Estimates for ideal, clean interfaces

Within ML-r2SCAN+rVV10, Fddd TiSi2(010) on P63/mmc MnSb(10-10) is found to have an interface separation energy of 1.9 J/m^2. monoclinic TiO(001) on top of hexagonal BaAg5(11-21) was studied in ML-r2SCAN+rVV10, where its interface separation energy equals 1.5 J/m^2. Within ML-r2SCAN+rVV10, P-421c Pd4S(001) on P42/mnm MgSb2O6(001) (remark: this method failed a lab check: work of separation) is found to have an interface separation energy of 2 J/m^2. Within ML-r2SCAN+rVV10, orthorhombic TiSi(001) on top of B2 TbZn(110) is found to have an interface separation energy of 2.5 J/m^2. orthorhombic ScGe(111) on top of tetragonal BaWO4(101) was studied in ML-r2SCAN+rVV10 (remark: this method failed a lab check: work of separation), where its interface separation energy equals 0.7 J/m^2. Within ML-r2SCAN+rVV10, α-Ga(001) on top of hexagonal Hf5Ge3(0001) is found to have an interface separation energy of 3.3 J/m^2. Within ML-r2SCAN+rVV10, orthorhombic Pd7Se4(110) on top of body-centered tetragonal Pa(110) is found to have an interface separation energy of 3.9 J/m^2. P63/mmc Cd(10-10) on Fm-3m LaSe(100) was studied in ML-r2SCAN+rVV10, where its interface separation energy equals 1.1 J/m^2. Within ML-r2SCAN+rVV10, body-centered cubic K(110) on top of tetragonal Nb4O5(201) is found to have an interface separation energy of 0.7 J/m^2. Within ML-r2SCAN+rVV10, Fd-3m Ge(100) on Cmcm BaCu4S3(010) is found to have an interface separation energy of 0.9 J/m^2. TiAl3-type NbGa3(001) on top of face-centered cubic Pd(111) was studied in ML-r2SCAN+rVV10, where its interface separation energy equals 3.9 J/m^2. Within ML-r2SCAN+rVV10, Pm-3n W(111) on Fm-3m Co(110) is found to have an interface separation energy of 5.5 J/m^2.